Calculated results with some random noise added

When boron replacing a silicon atom next to zinc replacing a silicon atom in diamond cubic Si is calculated with approximate HSE06 (remark: at or just beyond a band edge in HSE06), the thermodynamic charge transition level (+1/0) from the valence band is 0.02 eV.
We ran approximate HSE06 on In on Ga's site next to Mn on Ga's site in wurtzite GaN and found that its 0/-1 thermodynamic level (from VBM) is 1.3 eV.
We ran approximate HSE06 on the Mg_Si-O_C pair in 4H-SiC and found that its transition level above valence band (+1/0) is 0.05 eV.
We ran approximate HSE06 on nitrogen in place of one oxygen atom paired with tantalum replacing a hafnium atom in monoclinic HfO2 and found that its position of the -1/-2 level above the VBM is 5.77 eV.
When Y on the Zr site beside F in place of one O atom in Hf0.5Zr0.5O2 in hafnia's polar orthorhombic form, with Hf and Zr in alternate (001) planes is calculated with approximate HSE06, the position of the 0/-2 level above the VBM is 5.88 eV.
We ran approximate HSE06 on Ga in place of one Zr atom next to Ta replacing a Zr atom in monoclinic ZrO2 and found that its ε(+1/0) above the valence band maximum is 0.9 eV.
When a magnesium atom occupying an aluminum site paired with zirconium at an aluminum site in α-Al2O3 is calculated with approximate HSE06, the ε(0/-1) referenced to the valence band edge is 6.4 eV.
We ran approximate HSE06 on a S atom occupying an O site beside C replacing an O atom in beta-Ga2O3 [C2/m] and found that its transition level above valence band (+2/0) is 2.11 eV.
When an empty O lattice site paired with a vacancy on the O sublattice at nearest-neighbour distance in alpha-quartz SiO2 is calculated with approximate HSE06 (remark: at or just beyond a band edge in HSE06), the -1/-2 charge-state transition energy above the VBM is 8.32 eV.
We ran approximate HSE06 on interstitial H next to interstitial H in BN [F-43m] and found that its transition level above valence band (+2/0) is 2.39 eV.